# Neural-network predictions for materials that may not exist (not calculations)

compound & space group & method & remark & result \\
\hline
GaAs/In$_{0.1875}$Al$_{0.8125}$As$_{0.3125}$P$_{0.6875}$ heterostructure on a (001) GaAs substrate & - & ML-HSE06+SOC & this method failed a lab check & hole barrier from the first layer into the second 0.73 eV \\
PdAl (110) surface & Pm-3m & ML-r²SCAN & - & surface energy 1.37 J/m² \\
P4/nmm ThOTe(001) on I41/amd Mg2NF(001) & - & ML-r2SCAN+rVV10 with HSE06 band edges & - & valence offset (film less substrate) -0.15 eV \\
Nb4MoN2 & I4/mmm & ML-PBEsol & - & formation energy -0.81 eV per atom \\
KTaN$_2$ & C2/c & ML-r²SCAN & - & estimated band gap 2.57 eV \\
Mg$_4$Zn$_2$TeSe$_3$O$_2$ & Imma & ML-r²SCAN & - & mean lattice thermal conductivity with one isotope of each element at 300 K by the Boltzmann equation in r2SCAN 3.11 W/(m K) \\
amorphous As17Si16Te52Se15 & - & an ML model of a learned potential & - & density 4.61 g/cm³ \\
C$_{13}$H$_{15}$ClINO$_2$ & P-1 & ML-r2SCAN+rVV10 & - & formation energy -0.16 eV per atom \\